Surrogate-model predictions for materials that may not exist:

ML-DFT-HSE06 predicts that the (001) facet of orthorhombic B1 Cs1 K2 O3 [Pmmn, #59] (from the bulk band edges) has an IP of 2.86 eV.
ML-DFT-HSE06 predicts that monoclinic La2 Ni1 O6 Zr1 [P2$_{1}$/c, #14] has an estimated band gap E$_{g}$ of 5.18 eV.
ML-DFT-r2SCAN predicts that a dilute Sn impurity in face-centered cubic Pd has a ΔH$_{sol}$ (elemental solute reference) of -2.04 eV.
ML-DFT-r2SCAN gives rhombohedral C1 Co1 In2 La6 [R-3, #148] a room-temperature resistivity of 172 μΩ-cm.
ML-r2SCAN+rVV10 with HSE06 band edges predicts that AlGaN$_{2}$(100) [wurtzite (11-20)] with a Ge$_{2}$As$_{2}$Te$_{5}$(0001) overlayer has a ΔE$_{v}$ (film relative to the substrate) of 1.46 eV.
ML-RPBE predicts that the (100) facet of orthorhombic Hf1 O9 V3 [Cmc2$_{1}$, #36] has a RPBE ΔE$_{ads}$(*N) of 1.40 eV.
ML-DFT-HSE06 gives a Sn-site vacancy (V$_{Sn}$) in monoclinic O4 Sn1 Sr2 [P2$_{1}$/c, #14] (remark: further charges may be stable) a (+1/0) thermodynamic transition level above the valence band edge of 1.58 eV.
ML-DFT-r2SCAN predicts that BaCa7Be3Si6Te21O4 [P-421m] has an electronic dielectric permittivity ε$_{el}$ (r2SCAN meta-GGA) of 6.97.